Approximate values from a learned model for materials that may not exist.

formula  symmetry  method  result
CsSrVO4  P2_12_12_1  ML-r2SCAN shifted to the HSE06 gap  onset of direct absorption at 1 per μm 5.51 eV
Ca4AgAu3  Pm  ML-r²SCAN  reflectance (450 nm) 50.3 %
PtPd2In  P6_3/mmc  ML-r²SCAN  interband ε2 (3 eV) 10.4
TmGeIn  P-62m  ML-r²SCAN  hydrostatic bulk modulus 73 GPa
La3In2Te6  C2/m  ML-r2SCAN+rVV10  bulk over shear modulus 2.03
Ca5ZnFe4  P4/mmm  ML-r²SCAN  elastic constant (C12) 20 GPa
CsAlO2  R-3c  ML-DD-r2SCANH  excess of the least direct gap over the band gap by DD-r2SCANH 0.000 eV
Na3Fe(CN)6  P2_1/c  ML-r2SCAN shifted to the HSE06 gap  refractive index at long wavelengths 1.61